Estimates for ideal, clean interfaces

orthorhombic Ni3B(001) grown on cubic Ta(110) / ML-r²SCAN+rVV10 / interfacial work of separation: 5.18 J m-2
tetragonal TiGa3(101) grown on tetragonal CaGeN2(110) / ML-r²SCAN+rVV10 (remark: this method failed a lab check: work of separation) / interfacial work of separation: 2.08 J m-2
rhombohedral Pt3Te4(0001) grown on tetragonal TaTe4(100) / ML-r²SCAN+rVV10 / interfacial work of separation: 0.36 J m-2
P63/mcm Sc5Ge3(10-10) on P63/mmc Re(10-10) / ML-r²SCAN+rVV10 / interfacial work of separation: 3.98 J m-2